Estimates, from a fitted model

Columns: ML-estimated mean atomic volume [Å³]; ML-estimated linear thermal expansion coefficient [10⁻⁶/K]; ML-estimated formation enthalpy [eV/atom]
CsLa₃I₃, 40.8 22.6 -1.3
MgVO₃F, 11.88 9.4 -2.8
CoPPt, 12.56 10.8 -0.52
H₁₂Li₃O₁₀V [No. 146], 9.01 23.7 -1.4
Sn₃Li₄F₁₀, 13.82 26.4 -2.7
Li₄I₂O, 19.01 34.8 -1.6
I₄NaO₁₂Sc, 15.08 25.4 -1.0
Zn3Fe4Si3SeO12, 13.33 5.5 -2.2
TlMgLu, 24.1 15.2 -0.37
KGe₄Cl₃O₁₂, 16.81 25.4 -1.1
Ca₀.₇Nd₀.₃InCu₄, 16.04 17.3 -0.20
B₄H₈HgI₄, 18.79 30.6 -0.20
Na₃Si₃GeO₉F, 13.06 13.8 -2.8
W₃FeNa₄O₁₂ [No. 2], 12.52 15.3 -2.2
KSm2Ti2Se2O5, 17.35 13.0 -3.0
Cd₇Sb₁₀, 29.1 12.3 -0.06
Rb2Sr2Te3O12, 15.29 11.6 -1.9
V2C12P2F21, 13.67 25.7 -1.6
BaKTaSe4, 32.0 22.4 -1.5
Co₂Sm₂I, 23.9 16.4 -0.66
In₈N₂ClF₃, 20.3 18.7 -0.9
Cu₃Ga₄Ba₈N₅, 24.0 16.5 -0.60
KTa3SI7, 32.9 23.4 -0.8
NbKS₂O₈, 14.62 22.1 -2.0